However they are worded, all statements below give machine-learned estimates of the named method's results, not calculations or measurements. Some random noise has been added.

The table lists the surrogate HSE06 capture energy (drop in energy on adding one neutral interstitial to the neutral cluster) for Si (Fd-3m) containing one Nb atom in an interstitial position attached to a complex of one vacancy and two Sb on adjoining lattice sites as 2.6 eV.
In the surrogate r2SCAN description of HfNi2Si2 (relaxed from COD 1539240) on Si(001) with an extra Au atom between lattice sites at the interface (remark: an idealized interface), the segregation energy (negative when the best interface site is more stable than a site inside the semiconductor) is -2.1 eV.
For the nearest-neighbour pair of the O interstitial and the Nb interstitial in La2O3, the surrogate HSE06 pair binding strength (energy by which the neutral pair lies below its separate neutral constituents) is 4.4 eV.
Going by surrogate HSE06, the defect-pair binding energy (all species neutral, positive for attraction) for CdTe (F-43m) containing substitutional Ag on the Cd site and one Cl atom in an interstitial position as nearest neighbours should be about 0.54 eV.
Surrogate HSE06 | the complex formed when a single Mn interstitial joins the B4V cluster in Si (Fd-3m) | trapping energy (energy released when the neutral cluster binds one more neutral interstitial) | 2.2 eV
Entry for substitutional In at the LaSn3/Si(001) interface (remark: an idealized interface): surrogate r2SCAN segregation energy per atom (most stable interface position minus a position inside the semiconductor) = -1.8 eV.
Based on surrogate r2SCAN, the bulk-to-interface transfer energy (dopant energy at the best interface site minus that in the semiconductor) for one In atom in place of a host Si atom at the plane of contact between TaPt3 and Si(110) (remark: an idealized interface) is estimated at -2.4 eV.
Checked the surrogate r2SCAN dopant segregation energy (best interface site relative to the semiconductor interior, negative if the interface is preferred) for a single Zn atom replacing Si at the plane of contact between Pt and Si(001) (remark: an idealized interface) and got -1.76 eV.
The pair binding energy that surrogate HSE06 assigns to the nearest-neighbour configuration of interstitial Hf and a vacancy left by a missing N atom in BN (F-43m) (remark: all defects neutral) is 7.1 eV.
The surrogate HSE06 result for the defect-pair binding energy (all species neutral, positive for attraction) of the Se-on-N substitution in the first coordination shell of the Pt interstitial in Si3N4 (P63/m) is 0.7 eV.
The surrogate r2SCAN+rVV10 value of the relaxed adhesion energy (work per area to split the interface, minimized over which surface keeps the impurity) for NiAl(110)/LaAlO3(10-10) (rhombohedral perovskite structure) with C at a coverage of 0.54 ML between film and substrate (remark: this method failed a lab check: a work of adhesion's change between two substrates) is 0.9 J/m².
